Values estimated by a neural network for real and hypothetical materials.

* Fr3SeCl [No. 221]: ML-r2SCAN shear modulus 6.0 GPa
* Al13Si9Ag6Bi12 [No. 115]: ML-r2SCAN shear modulus 24.6 GPa